Learned estimates of DFT results for possibly hypothetical materials (not simulated directly)

- Ni-Rh-Cu compound NiRh2Cu6 (P-1, triclinic): ML-r2SCAN predicted VBM–CBM gap 0.00 eV
- La4As3Se (P2/c): ML-r²SCAN+rVV10 plasma energy ħω_p 3.33 eV
- (Bi2O3)0.379(GeO2)0.621 glass: ML-r²SCAN+rVV10 (remark: a learned potential made the glass) per-atom formation energy -1.53 eV per atom
- Y2GeS (R-3m, rhombohedral): ML-r²SCAN+rVV10 bulk modulus B_0 78 GPa
- amorphous Sb42As20Te38: ML-r²SCAN with HSE06's shift (remark: a learned potential made the glass; this method failed a lab check) predicted optical band gap E_g from the Tauc plot 0.47 eV
- GaP/AlGaAs (Al fraction 0.375) interface on In0.0625Al0.9375As(001): ML-HSE06 + SOC (remark: this method failed a lab check) CBO (Al0.375Ga0.625As − GaP) 0.30 eV
- amorphous As86Mg14 oxynitride with 32% N: ML-r2SCAN (remark: a learned potential made the glass) ΔE_form -1.42 eV per atom
- C2H2ClN3 (Pca21): ML-r²SCAN+rVV10 predicted VBM–CBM gap 4.62 eV